Estimated by a model fitted to DFT

crystal & functional & remark & W$_{sep}$ [J m⁻²] \\
\hline
Fd-3m ZrMo2(100) on C2/c BiVO4(010) & ML-predicted r2SCAN+rVV10 & this method failed a lab check: work of separation & 2.86 \\
F-43m AgI(110) on Fm-3m CaF2(111) & ML-predicted r2SCAN+rVV10 & - & 0.17 \\
WB(001)/Fe$_{2}$B(001) & ML-predicted r2SCAN+rVV10 & - & 6.29 \\
PbI$_{2}$(0001) [4H polytype]/ε-GaSe(0001) & ML-predicted r2SCAN+rVV10 & - & 0.19 \\
SrSn(010)/Cu$_{3}$NbSe$_{4}$(110) & ML-predicted r2SCAN+rVV10 & this method failed a lab check: work of separation & 1.07 \\
Ti$_{8}$C$_{5}$(01$\bar{1}$5)/Na(111) & ML-predicted r2SCAN+rVV10 & - & 1.14 \\
V$_{3}$Ge(110)/CuInSe$_{2}$(110) & ML-predicted r2SCAN+rVV10 & this method failed a lab check: work of separation & 2.84 \\
LaCuO$_{3}$(11$\bar{2}$0)/Ru$_{7}$B$_{3}$(11$\bar{2}$0) & ML-predicted r2SCAN+rVV10 & - & 3.47 \\
Al$_{3}$Sc(111) bonded to TaN-terminated ε-Fe2N-type Ta$_{2}$N($\bar{1}$2$\bar{1}$1) & ML-predicted r2SCAN+rVV10 & this method has passed no lab check, and failed one on pairs that react & 3.09 \\
LaCd(100)/La$_{4}$Ti$_{3}$O$_{12}$(10$\bar{1}$4) & ML-predicted r2SCAN+rVV10 & this method failed a lab check: work of separation & 1.71 \\
Sc$_{3}$InN(100)/TaC(100) & ML-predicted r2SCAN+rVV10 & - & 3.92 \\
Pnma Pd3B(010) on Pm-3m ErMg(110) & ML-predicted r2SCAN+rVV10 & - & 3.61 \\